# Properties predicted by machine learning for real and hypothetical materials

ML-r2SCAN on a learned potential's paths predicts that Pt migration by the vacancy mechanism in CoPt7 in P-6m2 (path: the easiest) has a diffusion energy barrier of 1.1 eV.
ML-r2SCAN+U gives Ba3Ca4Ta2Nb2O17 in P-1, triclinic a predicted VBM–CBM gap of 3.4 eV.
an ML model of a dielectric-dependent hybrid+SOC gives SrSn0.5Ge0.5O3/BiAlO3 on SrTiO3(001) (remark: this method failed a lab check) a conduction-band offset (BiAlO3 minus SrSn0.5Ge0.5O3) of 0.1 eV.
ML-r2SCAN with HSE06 band edges gives the LaGe–CdS (10-10) interface (remark: this method failed a lab check) an n-type barrier height of -0.2 eV.
ML-r2SCAN gives Sc2Pd11Ga3Th4O10 in I4/mmm a predicted VBM–CBM gap of 0.0 eV.
ML-r2SCANh gives Na4Cu3Si18NiSn6As24 in P2/m, monoclinic a low-frequency dielectric constant of 13.
ML-r2SCAN+rVV10 with HSE06 band edges gives CaO2 (001) on top of BeSe (110) a valence-band offset (CaO2 minus BeSe) of -0.5 eV.
ML-r2SCAN gives RbBa3SiS3 in Pban, orthorhombic an E_form of -1.8 eV atom⁻¹.
ML-r2SCAN+rVV10 with HSE06 band edges predicts that I41/amd HfSiO4(100) on F-43m CdTe(110) has a valence-band offset (HfSiO4 minus CdTe) of -3.5 eV.
ML-HSE06+SOC predicts that the GaAsP (P content 62.5%)/InP heterojunction, (110) orientation, at the in-plane lattice constant of GaSb (remark: this method failed a lab check) has a conduction-band offset (InP minus GaAs0.375P0.625) of 0.2 eV.
ML-r2SCAN+rVV10 predicts that amorphous Sn20Ge18Se62 (remark: a learned potential made the glass) has an E-modulus of 20 GPa.
ML-r2SCAN gives Ru at infinite dilution in Ti in P6/mmm, hexagonal a solution energy E_sol (elemental solute reference) of -0.4 eV.
ML-r2SCAN predicts that Hf3Ni on a-HfSiO4, with 2 O/nm² at the interface (remark: a learned potential made the glass; this method failed a lab check) has a WF_eff of 3.9 eV.
ML-r2SCAN gives the (001) surface of Ti5Co in Cmmm a specific surface energy of 2.0 J/m².
ML-HSE06 gives the Ti_Sr defect in Sr2BiV3O11 in P-1, triclinic (remark: further charges may be stable) a donor level (0/+) above E_v of 3.5 eV.
ML-r2SCAN predicts that amorphous Co52B43Si5 (remark: a learned potential made the glass) has a formation energy per atom (E_form) of -0.1 eV atom⁻¹.
ML-r2SCAN gives TiP4O12 in C2/c, monoclinic a bulk modulus K of 42 GPa.
ML-r2SCAN gives InV on a-ZrO2 (remark: a learned potential made the glass; this method failed a lab check) a WF_eff of 4.0 eV.
ML-HSE06 on a learned potential's paths predicts that Ba migration by the vacancy mechanism in Ba2HfO4 in P21/c (charge: 2, path: the easiest) has a diffusion energy barrier of 1.4 eV.
ML-r2SCAN gives BeS in P42/mnm, tetragonal (remark: without LO-TO splitting) a highest phonon wavenumber at q = 0 (without LO–TO splitting) of 646 cm^-1.
ML-r2SCAN+rVV10 predicts that Hf16H32O4 in P-1, triclinic has an E_form of -0.8 eV atom⁻¹.
ML-PBEsol+SOC gives HfTa2N3 in P-3m1 a bulk resistivity at room temperature of 20 micro-ohm cm.
ML-r2SCAN+D3 predicts that amorphous Si10As35Se55 (remark: a learned potential made the glass) has a formation energy per atom (ΔE_f) of -0.1 eV atom⁻¹.
ML-r2SCAN+rVV10 gives amorphous Ti26In22Te52 (remark: a learned potential made the glass) a mass density (ρ) of 5.6 g/cc.
ML-DD-r2SCANH with spin-orbit coupling gives Zn2MoO5 in Pna21, orthorhombic a predicted VBM–CBM gap of 5.0 eV.
ML-r2SCAN predicts that amorphous W70Au26In4 (remark: a learned potential made the glass) has a formation energy per atom (E_form) of 0.4 eV atom⁻¹.
ML-r2SCAN gives a-SiO2/(Gd,Nb)O_x/a-HfO2 (Gd:Nb = 75:25 in the interlayer) (remark: a learned potential made the glass; this method failed a lab check; the HfO2 is largely crystalline) a V_t shift of -0.30 V.
ML-r2SCAN predicts that Zr4MnCo7Si8 in Cmcm, orthorhombic has an E_form of -0.7 eV atom⁻¹.
ML-r2SCAN gives Mg3Mn7Cr4As3N7 in P1, triclinic an E_form of -0.6 eV atom⁻¹.
ML-r2SCAN+rVV10 predicts that monolayer GaS/Ag (100) has a work of separation without relaxation of 0.5 J/m².
ML-PBEsol gives HfZr3N4 in Pm-3m, cubic a bulk resistivity at room temperature of 12 micro-ohm cm.
ML-r2SCAN+rVV10 gives In10Co2Pd5Rh3 in P2/c a G-modulus of 47 GPa.